Estimated by a model fitted to DFT

* HfO2 (P21/c), -5 state of substitutional In on the Hf sublattice diffusing with a Hf vacancy, monoclinic: surrogate r2SCAN migration barrier 2.3 eV
* SiC, vacancy-mediated Sn_C (V_C partner) with charge -2, 4H: ML-predicted r2SCAN migration barrier 4.53 eV
* SiGe (F-43m), -1 state of Al atom at an interstitial site, ordered zinc-blende: estimated r2SCAN diffusion barrier 1.11 eV
* Al2O3 (C2/m), vacancy-assisted Br on O sites (with V_O) carrying total charge +1, θ-phase: ML-r2SCAN long-range migration barrier 4.23 eV
* bixbyite Sc2O3, Ag on interstitial sites, q = 0: surrogate HSE06 migration barrier 1.16 eV
* C (Fd-3m), migration of interstitial arsenic, diamond-cubic, charge +3: ML-r2SCAN migration energy 3.26 eV
* zinc-blende ZnS, As_i in the +1 charge state: ML-r2SCAN long-range migration barrier 0.78 eV
* SiO2 (P3221), Sc migration by the interstitial mechanism, α-quartz, charge +3: ML-estimated HSE06 rate-limiting migration barrier 0.4 eV
* zinc-blende CdTe, Ta atom at an interstitial site carrying total charge +3: surrogate r2SCAN energy barrier for diffusion (excluding formation) 1.21 eV
* TaN, Ga_N–V_N complex, WC-type: ML-estimated r2SCAN energy barrier for diffusion (excluding formation) 5.1 eV
* TiC (Fm-3m), Ga on the Ti site paired with a Ti vacancy, rock-salt: surrogate r2SCAN migration barrier 5.07 eV
* YF3 (Pnma), 0 state of mobile interstitial Cr, orthorhombic: estimated r2SCAN migration barrier 0.85 eV
* anatase TiO2, mobile interstitial Ta in charge state +5: estimated r2SCAN migration barrier 2.32 eV
* ZrSiO4, S interstitial in charge state 0, zircon-type: ML-estimated r2SCAN kinetic barrier to long-range diffusion 0.48 eV
* cubic BN, Ca on interstitial sites in the +2 charge state: surrogate r2SCAN kinetic barrier to long-range diffusion 2 eV
* GeO2, -2 state of C on interstitial sites, α-quartz: ML-r2SCAN long-range migration barrier 1.79 eV
* SnO (P4/nmm), silicon hopping via vacancies, tetragonal, on O's site, paired with a vacancy of O, charge 0: surrogate HSE06 migration barrier 1.82 eV
* TaC (Fm-3m), C-site Al with an adjacent C vacancy, rock-salt: ML-estimated r2SCAN long-range migration barrier 4.32 eV
* AlAs (F-43m), -2 state of P substituting As and migrating via a As vacancy, zinc-blende: ML-r2SCAN diffusion barrier 2.57 eV
* Si (Fd-3m), Cr migration by the interstitial mechanism, diamond-cubic, charge 0: ML-estimated r2SCAN long-range migration barrier 0.96 eV
* zinc-blende ZnSe, interstitial I atom [-1]: ML-predicted r2SCAN kinetic barrier to long-range diffusion 0.85 eV
* Cu2O (Pn-3m), Si migration by the interstitial mechanism, cuprite, charge +2: surrogate r2SCAN migration barrier 0.81 eV
* Ge, mobile interstitial Au [+1], diamond-cubic: ML-predicted HSE06 migration barrier 0.16 eV
* GaAs (F-43m), Fe interstitial in charge state 0, zinc-blende: ML-r2SCAN migration enthalpy 0.54 eV
* YOF, interstitially diffusing Mn [+2], rhombohedral: ML-predicted r2SCAN migration barrier 2.06 eV
* bixbyite Y2O3, Mn in interstitial configuration in charge state +4: estimated r2SCAN energy barrier for diffusion (excluding formation) 1.59 eV
* BeO, substitutional Ga on the Be sublattice diffusing with a Be vacancy [-1], wurtzite: ML-estimated HSE06 migration barrier 2.02 eV
* GaN (P63mc), +2 state of the Se_N-V_N pair, wurtzite: ML-predicted HSE06 migration barrier 4.37 eV
* ZrN (Fm-3m), Sn on the Zr site paired with a Zr vacancy, rock-salt: surrogate r2SCAN migration energy 3.76 eV
* Cu, S_Cu + V_Cu complex, fcc: surrogate r2SCAN activation energy for migration 0.75 eV
* HfSiO4 (I41/amd), Ni on interstitial sites carrying total charge +1, zircon-type: ML-estimated HSE06 diffusion barrier 0.46 eV
* LaAlO3, +3 state of the As interstitial, rhombohedral: ML-r2SCAN energy barrier for diffusion (excluding formation) 1.79 eV